Crystal; Symmetry; Theory; Result
hexagonal La₅W₂O₁₂; P6̄c2; ML-HSE; sub-gap reflectivity R 0.13
Ni2Al2Ga; Pmmn; ML-r²SCAN; r.m.s. Fermi speed 7.3 ×10⁵ m/s
tetragonal Li₂Fe₅Pt₂₀Rh; I4/mmm; ML-r²SCAN; plasmonic quality factor −ε1/ε2 at 633 nm 0.4
tetragonal Yb₂CdI₂Br₃Cl; P4/nmm; ML-r²SCAN shifted to the HSE06 gap+SOC; Vd 14